At the ML-HSE06 level, a Fe substitutional on Mg (Fe_Mg) in magnesium telluride (space group #216) (remark: further charges may be stable) shows an E(0/+) - E_VBM of 0.48 eV. At the ML-r2SCAN with HSE06 band edges level, Al on Mg's site in Mg2Ti3O8 (space group P63mc) (remark: further charges may be stable) shows an E(0/+) - E_VBM of 3.81 eV. At the ML-DD-RSH-CAM level, Sr on P's site in Sr2Ag2AsP (space group P-6m2) (remark: further charges may be stable) shows an E(0/+) - E_VBM of 0.20 eV. At the ML-r2SCAN with HSE06 band edges level, W on La's site in Cs5LaW4O16 (space group C2/c) (remark: further charges may be stable) shows an E(0/+) - E_VBM of 3.86 eV. At the ML-r2SCAN+rVV10 with HSE06 band edges level, a Gd substitutional on Ca (Gd_Ca) in CaLaAgTe3 (space group #11) (remark: further charges may be stable; 4f levels left out) shows an E(0/+) - E_VBM of 1.20 eV. According to ML-HSE06, Ca vacancy in Ca3WInAs5 (space group P-1) (remark: further charges may be stable) has an E(0/+) - E_VBM of 0.31 eV. At the ML-r2SCAN+rVV10 with HSE06 band edges level, an Al substitutional on Zn (Al_Zn) in zinc selenide (space group #194) (remark: further charges may be stable) shows an E(0/+) - E_VBM of 1.26 eV. At the ML-r2SCAN with HSE06 band edges level, a F substitutional on O (F_O) in yttrium tungstate (space group #60) (remark: further charges may be stable) shows an E(0/+) - E_VBM of 4.29 eV. According to ML-r2SCAN with HSE06 band edges, Cl on S's site in Zn2OS (space group I-42d) (remark: further charges may be stable) has an E(0/+) - E_VBM of 2.58 eV. According to ML-DD-RSH-CAM, a vacant Ge site (Va_Ge) in Ca3In3Ga9GeO19 (space group #15) (remark: further charges may be stable) has an E(0/+) - E_VBM of 0.96 eV. According to ML-DD-RSH-CAM, a H interstitial defect (H_i) in zinc metagermanate (space group #161) (remark: further charges may be stable) has an E(0/+) - E_VBM of 4.90 eV. At the ML-HSE06 level, a Br substitutional on Se (Br_Se) in ordered Mg0.4Zn0.6Se0.2S0.8 (space group #119) (remark: further charges may be stable) shows an E(0/+) - E_VBM of 3.41 eV. According to ML-HSE06, a Li interstitial defect (Li_i) in MgZrIrIn (space group #216) (remark: further charges may be stable) has an E(0/+) - E_VBM of 1.20 eV. At the ML-r2SCAN with HSE06 band edges level, a vacant F site (Va_F) in KAgAlF6 (space group #5) (remark: further charges may be stable) shows an E(0/+) - E_VBM of 1.73 eV. At the ML-r2SCAN with HSE06 band edges level, a H substitutional on O (H_O) in Lu3Ga5O12 garnet (remark: further charges may be stable) shows an E(0/+) - E_VBM of 4.49 eV. According to ML-r2SCAN with HSE06 band edges, an Al substitutional on Y (Al_Y) in YCrSe3 (space group #62) (remark: further charges may be stable) has an E(0/+) - E_VBM of 0.01 eV. At the ML-r2SCAN with HSE06 band edges level, interstitial H in LiInS2 (space group I-42d) (remark: further charges may be stable) shows an E(0/+) - E_VBM of 2.53 eV. At the ML-r2SCAN with HSE06 band edges level, an Al substitutional on Mg (Al_Mg) in ordered Cd0.25Mg0.75Te (space group #215) (remark: further charges may be stable) shows an E(0/+) - E_VBM of 2.66 eV. At the ML-HSE06 level, a P substitutional on Si (P_Si) in silicon diselenide (space group #72) (remark: further charges may be stable) shows an E(0/+) - E_VBM of 1.38 eV. At the ML-DD-RSH-CAM level, a S substitutional on P (S_P) in AlInP3 (space group #62) (remark: further charges may be stable) shows an E(0/+) - E_VBM of 0.95 eV. At the ML-r2SCAN with HSE06 band edges level, Se on the P site (Se_P) in Y2Cu9P3H4Se13 (space group #44) (remark: further charges may be stable) shows an E(0/+) - E_VBM of 0.52 eV. At the ML-r2SCAN+rVV10 with HSE06 band edges level, Se on the Cd site (Se_Cd) in ordered CdTe0.25Se0.75 (space group #215) (remark: further charges may be stable) shows an E(0/+) - E_VBM of 0.33 eV. At the ML-r2SCAN with HSE06 band edges level, a Mg substitutional on Na (Mg_Na) in ordered NaIn0.5Al0.5Sn2 (space group #5) (remark: further charges may be stable) shows an E(0/+) - E_VBM of 0.71 eV. At the ML-HSE06 level, an O self-interstitial (O_i) in nickel gallate (space group #14) (remark: further charges may be stable) shows an E(0/+) - E_VBM of 0.84 eV. At the ML-r2SCAN with HSE06 band edges level, Se vacancy in Nb2Pt3Se8 (space group Pbam) (remark: further charges may be stable) shows an E(0/+) - E_VBM of 0.29 eV. At the ML-HSE06 level, interstitial H in Ba3V2O8 (space group R-3m) (remark: further charges may be stable) shows an E(0/+) - E_VBM of 3.72 eV. According to ML-r2SCAN+rVV10 with HSE06 band edges, a F substitutional on S (F_S) in tungsten sulfoselenide (space group #187) (remark: further charges may be stable) has an E(0/+) - E_VBM of 0.53 eV. According to ML-DD-RSH-CAM, O on the Si site (O_Si) in silica (space group #217) (remark: further charges may be stable) has an E(0/+) - E_VBM of 3.72 eV. According to ML-r2SCAN with HSE06 band edges, a Zn substitutional on Cu (Zn_Cu) in copper cadmium germanium selenide (space group #121) (remark: further charges may be stable) has an E(0/+) - E_VBM of 0.84 eV. At the ML-r2SCAN with HSE06 band edges level, a H interstitial defect (H_i) in CuRhO2 (space group #166) (remark: further charges may be stable) shows an E(0/+) - E_VBM of 0.87 eV. According to ML-r2SCAN with HSE06 band edges, a Cr substitutional on Sb (Cr_Sb) in NbRuSb (space group #216) (remark: further charges may be stable) has an E(0/+) - E_VBM of 0.34 eV. According to ML-HSE06, interstitial K in KAs3O8 (space group Cmcm) (remark: further charges may be stable) has an E(0/+) - E_VBM of 3.72 eV.